Machine-learning estimates, not calculations

{"formula": "PtGe(001) grown on tetragonal MoO2(101)", "xc": "estimated r²SCAN+rVV10", "ideal work of separation [J/m²]": 1.56}
{"formula": "Pm-3m YMg(111) on Cmcm ScGe(001)", "xc": "estimated r²SCAN+rVV10", "ideal work of separation [J/m²]": 1.9}
{"formula": "I-4 Ni3P(110) on Pm-3m Na3OCl(110)", "xc": "estimated r²SCAN+rVV10", "remark": "this method failed a lab check: work of separation", "ideal work of separation [J/m²]": 0.87}
{"formula": "In(101) grown on Ba2SnO4(001)", "xc": "estimated r²SCAN+rVV10", "remark": "this method failed a lab check: work of separation", "ideal work of separation [J/m²]": 0.76}
{"formula": "P63/mmc V2GaC(0001) on Cmcm ZrGe2(021)", "xc": "estimated r²SCAN+rVV10", "ideal work of separation [J/m²]": 3.97}
{"formula": "Pt5Se4(001) grown on RhSi(100)", "xc": "estimated r²SCAN+rVV10", "ideal work of separation [J/m²]": 1.59}
{"formula": "R-3m Pt3Te4(0001) on R32 Ga7Te10(01-12)", "xc": "estimated r²SCAN+rVV10", "remark": "this method failed a lab check: work of separation", "ideal work of separation [J/m²]": 0.39}
{"formula": "Re(10-11) grown on BaO2(110)", "xc": "estimated r²SCAN+rVV10", "remark": "this method failed a lab check: work of separation", "ideal work of separation [J/m²]": 1.62}
{"formula": "Mo-terminated Mo3Si(001) (A15 structure)/Co(0001) interface", "xc": "estimated r²SCAN+rVV10", "remark": "this method has passed no lab check, and failed one on pairs that react", "ideal work of separation [J/m²]": 3.86}
{"formula": "Yb(111) grown on MgTe(10-10)", "xc": "estimated r²SCAN+rVV10", "remark": "this method failed a lab check: work of separation", "ideal work of separation [J/m²]": 0.87}
{"formula": "AuZn(110) grown on HgIn(10-14)", "xc": "estimated r²SCAN+rVV10", "ideal work of separation [J/m²]": 1.54}
{"formula": "LaGa2(0001) grown on TbHg(100)", "xc": "estimated r²SCAN+rVV10", "ideal work of separation [J/m²]": 2.53}
{"formula": "PrOBr(001) grown on SrIn2P2(0001)", "xc": "estimated r²SCAN+rVV10", "ideal work of separation [J/m²]": 0.45}
{"formula": "I4/mmm In(110) on Pm-3m Ca3BiN(100)", "xc": "estimated r²SCAN+rVV10", "remark": "this method failed a lab check: work of separation", "ideal work of separation [J/m²]": 1.32}
{"formula": "Pa(110) grown on MnPt(110)", "xc": "estimated r²SCAN+rVV10", "ideal work of separation [J/m²]": 4.16}
{"formula": "W(110) on TiSi-ended Ti5Si3(0001) (Mn5Si3 structure)", "xc": "estimated r²SCAN+rVV10", "remark": "this method has passed no lab check, and failed one on pairs that react", "ideal work of separation [J/m²]": 4.67}
{"formula": "InGaAs2(001) [zincblende (100)] grown on SrSnO3(101)", "xc": "estimated r²SCAN+rVV10", "ideal work of separation [J/m²]": 1.37}
{"formula": "P4/mbm Nb3Si2(111) on I4/mmm Hf3Te2(001)", "xc": "estimated r²SCAN+rVV10", "ideal work of separation [J/m²]": 1.07}
{"formula": "P4/mmm FePd(001) on Pm-3n V3Sn(110)", "xc": "estimated r²SCAN+rVV10", "ideal work of separation [J/m²]": 5.92}
{"formula": "P-6m2 MoP(10-11) on P-3m1 Nd2O3(0001)", "xc": "estimated r²SCAN+rVV10", "remark": "this method failed a lab check: work of separation", "ideal work of separation [J/m²]": 1.53}
{"formula": "TiAl3(101) grown on YTaO4(010)", "xc": "estimated r²SCAN+rVV10", "remark": "this method failed a lab check: work of separation", "ideal work of separation [J/m²]": 1.43}
{"formula": "Pd3S(110) grown on Mn2Au(103)", "xc": "estimated r²SCAN+rVV10", "ideal work of separation [J/m²]": 2.83}
{"formula": "Mo5Si3(101) (W5Si3 structure)/Mo(110) interface", "xc": "estimated r²SCAN+rVV10", "remark": "this method has passed no lab check, and failed one on pairs that react", "ideal work of separation [J/m²]": 4.67}
{"formula": "LuPd(111) grown on TlF(001)", "xc": "estimated r²SCAN+rVV10", "remark": "this method failed a lab check: work of separation", "ideal work of separation [J/m²]": 1.73}